Surrogate-model predictions for possibly hypothetical materials (not simulated directly):

ML-r2SCAN+rVV10 gives a neutral In vacancy defect (Vac_In) in AgHg2InSe4 [I-42m] (indium chemical potential at its upper limit) an energy of formation of 3.51 eV.
ML-r²SCAN predicts that K3MgHP2O8 [C2/m] has a G-modulus of 40.9 GPa.
an ML model of the study of adsorption in HSE06+D4 (starting from r2SCAN+rVV10's structures) predicts that the (001) Ta3PdCu surface [I4mm] has a H adsorption energy (HSE06+D4) of -0.67 eV.
ML-r2SCAN+U predicts that V and Ni on each other's sites in NiV2O6 [Pbcn] (charge: 0) has an energy required to interchange two atoms on nearby lattice sites of 1.77 eV.
ML-r2SCAN+rVV10 gives the CuZn (110)/MoSi2 (101) interface (remark: this method failed a lab check) a W_sep of 2.95 J/m^2.
ML-r²SCAN gives a-SiO2/(Tb,Zr)O_x/a-HfO2 (Tb:Zr = 50:50 in the interlayer) (remark: a learned potential made the glass; this method failed a lab check; the HfO2 is largely crystalline) a threshold voltage shift ΔV_th of -0.247 V.
ML-r²SCAN predicts that SrLaCu10 [Pmmm] has an E_form of -0.07 eV/atom.
ML-r²SCAN predicts that Bi2MgThO6 [P4mm] has an effective mass of holes of 1.08 m_e.
ML-r2SCAN with HSE06 band edges predicts that substitutional F on the O site (F_O) in Hf3SiO8 [I-42m] (in the growth limit that most favours this defect) (remark: further charges may be stable) has a formation energy (E_F = E_g/2) of -0.74 eV.
ML-r²SCAN predicts that KMg2PdGe [I4mm] has a plasma energy ħω_p of 4.48 eV.
ML-r2SCAN+rVV10 with HSE06 band edges gives R-3c Ga2O3 (0001) contacted by Fm-3m Co2FeAl (111) (remark: this method failed a lab check) a Schottky barrier height for electrons of 0.91 eV.
ML-r2SCAN+rVV10 gives TiMoN4H2 [Pm] an average LTC at room temperature excluding isotope scattering, from r2SCAN Boltzmann transport calculations of 18.6 W m-1 K-1.
ML-r²SCAN gives Cu alloyed with As (T = 500 K) a Gibbs free energy of grain boundary segregation of -0.62 eV.
ML-HSE06+SOC predicts that the InxGa1−xAs (x = 0.3125)/AlxGa1−xAs (x = 0.9375) heterojunction grown on Si(001) (remark: this method failed a lab check) has a VBM of In0.3125Ga0.6875As relative to Al0.9375Ga0.0625As of 0.67 eV.
ML-r²SCAN gives the (001) surface of Mg7Rh10Ga3 [Cm] a r²SCAN adsorption energy of F of -1.23 eV.
ML-HSE gives CaMnBeP2 [P2_1/c] an estimated band gap of 1.39 eV.
ML-r²SCAN predicts that Ni3Ge4As6PdPb2 [P4/nmm] has an estimated band gap of 0.00 eV.
ML-r²SCAN predicts that the (10-10) YAu2Al3 surface [P6/mmm] has an E_surf of 1.19 J/m^2.
ML-r²SCAN gives GaOs on amorphous SiO2 (remark: a learned potential made the glass; this method failed a lab check) a WF_eff of 4.21 eV.
ML-r²SCAN predicts that the (311) surface of Ta6SiBi [F4132] has an E_surf of 2.01 J/m^2.
ML-r²SCAN predicts that IrTi4Al [Cmcm] has a resistivity ρ at 300 K of 78 uOhm cm.
ML-HSE predicts that CuAl3As3Te [Pca21] has an estimated band gap of 0.00 eV.
ML-r²SCAN gives ZrGa2 in contact with diamond (111) a specific interfacial energy of 3.19 J/m^2.
ML-r2SCAN+rVV10 gives P2_12_12_1 KAs (001) on top of R-3 La4Ti3O12 (10-14) (remark: this method failed a lab check) a W_sep of 0.65 J/m^2.
ML-r2SCAN and HSE06 predicts that LiAgPdF6 [C2/m] has a static relative permittivity of 6.6.
ML-HSE predicts that Sr2SeBr3F7 [C2] has an estimated band gap of 2.74 eV.
ML-r2SCAN with HSE06 band edges predicts that La5Si3 in contact with GaSb (001) (remark: this method failed a lab check) has a Schottky barrier height for electrons of 0.09 eV.
ML-r²SCAN predicts that the (010) La3SnS2 surface [Pmma] has an E_surf of 0.62 J/m^2.
ML-r²SCAN gives a dilute Bi solute in Rh [Fm-3m] a ΔH_sol (elemental solute reference) of 0.99 eV.
ML-HSE predicts that substitutional N on the Se site (N_Se) in CaTeSe2 [Pm] (remark: further charges may be stable) has a (0/-1) CTL above the VBM of 0.00 eV.
ML-r²SCAN predicts that a neutral N vacancy defect (Vac_N) in Zr7Nb7Zn3W8N39 [Cmc2_1] (nitrogen chemical potential at its upper limit) has an energy of formation of 0.46 eV.
ML-r²SCAN predicts that the (213) TiNbAl2 surface [I4/mmm] has a work function of 4.02 eV.